Estimated by a model fitted to DFT

| Compound | Method | Remark | Result |
|---|---|---|---|
| Sc3InN (100)/NdSb (100) junction | ML-estimated r²SCAN+rVV10 | - | work of interfacial separation 2.1 J/m2 |
| Fm-3m TbTe(100) on P63/mmc BN(0001) | ML-estimated r²SCAN+rVV10 | this method failed a lab check: work of separation | work of interfacial separation 0.3 J/m2 |
| VB (010)/Cu2CdSiS4 (010) junction | ML-estimated r²SCAN+rVV10 | this method failed a lab check: work of separation | work of interfacial separation 2.2 J/m2 |
| IrGe4 (10-11)/HgIn (10-14) junction | ML-estimated r²SCAN+rVV10 | - | work of interfacial separation 1.3 J/m2 |
| I41/amd Sn(110) on I41/amd Mg2NF(101) | ML-estimated r²SCAN+rVV10 | this method failed a lab check: work of separation | work of interfacial separation 0.7 J/m2 |
| MnIr (112)/Ge2ON2 (110) junction | ML-estimated r²SCAN+rVV10 | this method failed a lab check: work of separation | work of interfacial separation 2.3 J/m2 |
| Re(0001) on BN(0001) (layered boron nitride structure) | ML-estimated r²SCAN+rVV10 | this method failed its lab check | work of separation (WoS) 0.6 J/m2 |
| MgO2H2 (0001)/CaTiO3 (001) junction | ML-estimated r²SCAN+rVV10 | - | work of interfacial separation 0.5 J/m2 |
| Cu2CdSnTe4 (001)/ZnCl2 (010) junction | ML-estimated r²SCAN+rVV10 | - | work of interfacial separation 0.5 J/m2 |
| Sn (101)/Hf (0001) junction | ML-estimated r²SCAN+rVV10 | - | work of interfacial separation 3 J/m2 |
| Fm-3m LaSb(100) on F-43m HfPdSn(100) | ML-estimated r²SCAN+rVV10 | this method failed a lab check: work of separation | work of interfacial separation 2.2 J/m2 |
| Ir3Si (001)/Gd3NbO7 (010) junction | ML-estimated r²SCAN+rVV10 | this method failed a lab check: work of separation | work of interfacial separation 1.6 J/m2 |
| TiIr3 (100)/Ta2Si (101) junction | ML-estimated r²SCAN+rVV10 | - | work of interfacial separation 5.6 J/m2 |
| NiSi (011)/SmRh (100) junction | ML-estimated r²SCAN+rVV10 | - | work of interfacial separation 4.1 J/m2 |
| MgAg (100)/CuAl2 (110) junction | ML-estimated r²SCAN+rVV10 | - | work of interfacial separation 2.1 J/m2 |
| NbGa3 (001)/ZrSi2 (001) junction | ML-estimated r²SCAN+rVV10 | - | work of interfacial separation 2.9 J/m2 |
| Pnma ZrPtGe(001) on P63/mmc Zn(10-10) | ML-estimated r²SCAN+rVV10 | - | work of interfacial separation 2.4 J/m2 |
| Tc (10-10)/Ru5Si3 (010) junction | ML-estimated r²SCAN+rVV10 | - | work of interfacial separation 4.7 J/m2 |
| V3Ge (100)/BaMoO3 (100) junction | ML-estimated r²SCAN+rVV10 | - | work of interfacial separation 3.2 J/m2 |
| B13C2 (01-12)/MoN (11-20) junction | ML-estimated r²SCAN+rVV10 | - | work of interfacial separation 4.9 J/m2 |
| Te (10-10)/Cu2HgSiTe4 (110) junction | ML-estimated r²SCAN+rVV10 | - | work of interfacial separation 0.4 J/m2 |
| TiSi2 (001) (Cmcm)/OsSb2 (101) junction | ML-estimated r²SCAN+rVV10 | this method failed a lab check: work of separation | work of interfacial separation 2.2 J/m2 |
| Fm-3m KCl(110) on F-43m CuCl(110) | ML-estimated r²SCAN+rVV10 | - | work of interfacial separation 0.3 J/m2 |
| HgIn (10-14)/Ir3Si (110) junction | ML-estimated r²SCAN+rVV10 | - | work of interfacial separation 3 J/m2 |